Read every value below as a machine-learned estimate of what the stated method would give, not as a calculation or measurement. Some random noise has been added.

In the surrogate HSE06 description of a Zn–Ni defect pair (Zn_Si–Ni_Si) in zinc-blende SiGe (F-43m, No. 216, long-range-ordered alloy), the E_bind for neutral pair from neutral constituents (positive = bound) is about 0.1 eV.
The complex binding energy (> 0 is attractive) for neutral pair from neutral constituents obtained with surrogate HSE06 for substitutional calcium paired with an interstitial silver atom in diamond cubic Si (#227) is about 2.8 eV.
Surrogate HSE06 puts the association energy for neutral pair from neutral constituents (isolated defects minus complex) for the Be_Si-Ge_Si associate in elemental silicon at 0.45 eV.
The value we adopt for the surrogate HSE06 association energy (energy cost of separating the pair) for neutral defects of niobium replacing silicon neighboring zinc at an interstitial site in zinc-blende Si₀.₅Ge₀.₅ (F-43m, cubic, ordered mixed crystal) is 2.6 eV.
The short answer is that the surrogate HSE06 binding energy (isolated defects minus complex) for neutral pair from neutral constituents for Bi on Ge's site next to interstitial Hf in zinc-blende SiGe (F-43m, an ordered alloy) is 0.41 eV.
Applied to the Re-Nb pair (Re(Ge)–Nbᵢ) in α-Ge, surrogate HSE06 gives the binding energy (> 0 is attractive) for neutral defects as 2.11 eV.
With exchange and correlation described by surrogate HSE06, the association energy (neutral pair from neutral constituents, positive means attraction) for tungsten incorporated on the germanium sublattice paired with the silver interstitial (W_Ge–Agᵢ) in zinc-blende SiGe (modeled as an ordered alloy) is 1.67 eV.
In surrogate HSE06, the pairing energy for neutral defects (energy cost of separating the pair) associated with the Bᵢ–La_Si pair in silicon (Si) is 2.94 eV.
Based on surrogate HSE06, the binding energy of the added interstitial for the H interstitial added to the B3V cluster in diamond cubic Si (Fd-3m) (remark: all defects neutral) is estimated at about 3.05 eV.
Note that the surrogate HSE06 attachment energy (one extra neutral interstitial joining a neutral cluster, positive if bound) for diamond-cubic germanium containing an extra Pt atom between lattice sites attached to a monovacancy with two As substituted in its first shell is 3.1 eV.
Method: surrogate HSE06; property: Eb (neutral pair from neutral constituents, isolated defects minus complex); structure: the As-Se pair (As_Si–Se_Si) in zinc-blende Si0.5Ge0.5 (No. 216, ordered mixed crystal); value: about 0.00 eV.
